Machine-learning estimates, not calculations

formula; method; remark; ideal work of separation [J m⁻²]
L12 VIr3 (110)/hexagonal LiO (11-20); estimated r2SCAN+rVV10; this method failed a lab check: work of separation; 4.65
L12 VRh3 (100)/rhombohedral BaTiF6 (10-10); estimated r2SCAN+rVV10; this method failed a lab check: work of separation; 0.64
D03 LaMg3 (111)/rhombohedral Bi (0001); estimated r2SCAN+rVV10; -; 1.5
orthorhombic SrSi6N8 (010)/orthorhombic TlF (100); estimated r2SCAN+rVV10; -; 0.37
Pd (111) in contact with Ru-terminated RuSi (111); estimated r2SCAN+rVV10; this method has passed no lab check, and failed one on pairs that react; 3.61
Fm-3m Ni(100) on Fdd2 Ag2O3(010); estimated r2SCAN+rVV10; this method failed a lab check: work of separation; 5.41
monoclinic TaSe3 (001)/hexagonal Co (10-11); estimated r2SCAN+rVV10; -; 1.94
orthorhombic IrGe (101)/hexagonal PtSb (10-10); estimated r2SCAN+rVV10; -; 1.95